Surrogate-model predictions for known or invented materials:

1. Y₂SrGeO₆ (P1̄): ML-r²SCAN Fröhlich coupling constant α for electrons 2.27
2. Cs₂Ga₂O₉As₂ (P1̄): ML-r²SCAN Fröhlich coupling constant α for electrons 3.29
3. SnNd₄O₈ (R3̄m): ML-r²SCAN Fröhlich coupling constant α for electrons 2.02
4. BiBa₂RbO₅ (Immm): ML-r²SCAN Fröhlich coupling constant α for electrons 2.93
5. Gd2Lu9AuO18 (P-1): ML-r²SCAN Fröhlich coupling constant α for electrons 3.71
6. AgV₃AlTiS₆ (Pna2₁): ML-r²SCAN Fröhlich coupling constant α for electrons 0.96
7. TaAlCa₂O₆ (R32): ML-r²SCAN Fröhlich coupling constant α for electrons 3.59
8. ZrInTbS₅ (P2₁/c): ML-r²SCAN+rVV10 and r²SCAN Fröhlich coupling constant α for electrons 1.47
9. Sr₂SiPo₂S₂ (I4₁md): ML-r²SCAN+rVV10 and r²SCAN Fröhlich coupling constant α for electrons 1.09
10. MgCa₂Sr₂BaO₆ (P2₁): ML-r²SCAN Fröhlich coupling constant α for electrons 3.43
11. MgCdZnF6 (P42nm): ML-r²SCAN Fröhlich coupling constant α for electrons 3.43
12. SnAgSm₃S₇ (P6₃): ML-r²SCAN Fröhlich coupling constant α for electrons 1.68
13. AlBiTeO₆ (Pna2₁): ML-r²SCAN Fröhlich coupling constant α for electrons 2.41
14. UNa₂O₄ (I4/mmm): ML-r²SCAN Fröhlich coupling constant α for electrons 12.9
15. AlGaCu₂S₄ (I4̄2m): ML-r²SCAN Fröhlich coupling constant α for electrons 0.323
16. BaKP₃O₆N₃H₃ (C2/m): ML-r²SCAN Fröhlich coupling constant α for electrons 3.21
17. Hg₅Lu₄Sb₆S₂₀ (F4̄3m): ML-r²SCAN+rVV10 and r²SCAN Fröhlich coupling constant α for electrons 1.22
18. Sr2MgSbAs (Cmc21): ML-r²SCAN+rVV10 and r²SCAN Fröhlich coupling constant α for electrons 0.85
19. NaH (Fm-3m): ML-r²SCAN Fröhlich coupling constant α for electrons 1.66
20. AlSr₃As₃ (Cmce): ML-r²SCAN+rVV10 and r²SCAN Fröhlich coupling constant α for electrons 1.15
21. BaCdO2 (P3121): ML-r²SCAN Fröhlich coupling constant α for electrons 2.02
22. ZnGeAsP (I2₁2₁2₁): ML-r²SCAN Fröhlich coupling constant α for electrons 0.086
23. Ga₃In₁₀As₃P₉N (P1̄): ML-r²SCAN+rVV10 and r²SCAN Fröhlich coupling constant α for electrons 0.127
24. CuMg2AlSe4 (I-42m): ML-r²SCAN Fröhlich coupling constant α for electrons 0.45
25. AlAgGeTe₄ (Pnma): ML-r²SCAN+rVV10 and r²SCAN Fröhlich coupling constant α for electrons 0.280
26. ScSeCl (P6₃mc): ML-r²SCAN+rVV10 and r²SCAN Fröhlich coupling constant α for electrons 2.43
27. Sr3Ga2P4 (Pnnm): ML-r²SCAN+rVV10 and r²SCAN Fröhlich coupling constant α for electrons 0.62
28. LaBiV2O8 (I-4m2): ML-r²SCAN Fröhlich coupling constant α for electrons 4.6
29. Sr₄OBr₆ (P6₃mc): ML-r²SCAN Fröhlich coupling constant α for electrons 2.22
30. Zr₂HfO₆ (C2/c): ML-r²SCAN Fröhlich coupling constant α for electrons 3.45
31. Ag2In2GeS6 (Cc): ML-r²SCAN Fröhlich coupling constant α for electrons 0.79
32. C₁₆H₁₅FO₄ (P1̄): ML-r²SCAN Fröhlich coupling constant α for electrons 4.5